a-Ni42Zr31Ti27; ML-DFT-r2SCAN (remark: a learned potential made the glass; the modulus is about 15% above a fully relaxed glass's); Young's modulus 90 GPa
melt-quenched amorphous Fe45B48Ta7; ML-DFT-r2SCAN (remark: a learned potential made the glass); density 7.9 g/cm³
O8UZr3 [Pm-3m]; ML-DFT-r2SCAN; hole mass 9 m_e
Mn2PtRh [P4/mmm]; ML-DFT-r2SCAN; plasma frequency 4.1 eV
wurtzite-stannite Cu2ZnSiS4(010)/orthorhombic Ag2SO4(001) heterointerface; ML-r2SCAN+rVV10 with HSE06 band edges; valence offset (film less substrate) 1.0 eV
Ni2Rh3 [C2/m]; ML-DFT-r2SCAN; plasma frequency 5.0 eV
amorphous Zr58O25Pd11Ca6; ML-DFT-r2SCAN (remark: a learned potential made the glass); density 6.4 g/cm³
Br4H3K [R-3c]; ML-DFT-r2SCAN; static dielectric constant 7
Fe2MgSe3 [P6_3/mcm]; ML-DFT-r2SCAN; shear modulus 31 GPa
Ag2CuO4Se [P-1]; ML-r2SCAN+rVV10; formation energy -0.6 eV per atom
BiCl4K [C2/c]; ML-r2SCAN+rVV10 (remark: without LO-TO splitting); highest zone-center phonon 259 cm⁻¹
NbCr2 on top of Si(001), with Ga segregated at the interface; ML-r2SCAN with HSE06 band edges (remark: this method failed a lab check); electron barrier 0.5 eV